Approximate values from a learned model for possibly hypothetical materials:

[ML-r2SCAN] La4IrZn3 (P4/mmm): V/N = 25.6 Å³/atom
[ML-r2SCAN] tetragonal Mn2Fe2SiSb2 (I4/m): V/N = 17.1 Å³/atom
[ML-r2SCAN] tetragonal Hf4PdP (P4/mcc): V/N = 18.9 Å³/atom
[ML-r²SCAN+rVV10] orthorhombic Ba11InAs9 (Iba2): V/N = 33.8 Å³/atom
[ML-r2SCAN] monoclinic La3ZnGa3 (C2/m): V/N = 25.7 Å³/atom
[ML-rev-vdW-DF2] La2Nb6Po3Te (Pm): V/N = 24.3 Å³/atom
[ML-HSE06] cubic ordered La3Na0.5Li0.5Si4 (P2_13): V/N = 24.3 Å³/atom
[ML-r²SCAN+U] tetragonal Ga2InO4F (I4_1/amd): V/N = 11.6 Å³/atom
[ML-r2SCAN] monoclinic CsZn2F5 (C2): V/N = 15.4 Å³/atom
[ML-r2SCAN] U4Nb3Cr3Si10 (P4/mnc): V/N = 16.7 Å³/atom
[ML-r²SCAN+rVV10] B16H20S2 (C2221): V/N = 9.35 Å³/atom
[ML-r2SCAN] LiMnSc4O8 (R3m): V/N = 11.7 Å³/atom